Estimates, from a fitted model

Columns: ML-estimated linear thermal expansion coefficient [10⁻⁶/K]; ML-estimated thermal conductivity [W/(m K)]
Mo2CSe | 8.0 18.4
iron gallium sulfide (FeGaS) | 13.3 5.2
palladium carbide (Pd3C) | 11.3 18.9
lead yttrium oxide (PbY2O4) | 10.1 2.40
barium lead sulfide (Ba3PbS) | 16.6 0.63
Ca3Al1.85In0.15Si3O12 | 6.8 5.6
CPbV2 | 10.1 21.0
LiAl(SiSe3)2 | 12.0 1.25
bismuth antimonide (BiSb) | 12.2 10.5
Ta2AuC | 7.2 23.9
Nb3.4Al0.6 intermetallic | 7.9 12.1
Ag12Sb4S13 | 16.6 0.322
lanthanum strontium gallium oxide (La2.9Sr0.1GaO6) | 10.1 2.44
Al3Pd2Au2 intermetallic | 14.0 27.5
CaSbBO5 | 8.3 3.90
titanium zinc iridium carbide (Ti3Zn2.9Ir0.1C) | 11.1 4.26
WSn2 intermetallic | 11.2 14.3
LiAl0.06Ga0.94O2 | 12.1 10.9
manganese zinc fluoride (Mn0.05Zn0.95F2) | 11.1 5.6
P21/c Cs4TiO4 | 23.8 0.69
Sr8Y3Ta3H8O24 | 11.9 1.12
AlNbGe2Mo2 | 8.6 9.0
Zn3CrS2O4 | 9.1 2.61
Sr2HoSbO6 | 8.2 2.83
Sr4ErB3O10 | 9.7 1.56
palladium chloride (PdCl) | 24.6 5.7
V0.82Nb0.18 | 8.2 17.7
YHO2 | 10.5 4.89
Fe0.98Cu0.02 | 12.0 77
barium magnesium oxide (BaMgO2) | 12.5 2.77
samarium chromium iron oxide (Sm2CrFeO6) | 9.3 3.72
Be0.5Pt0.5 intermetallic | 10.8 67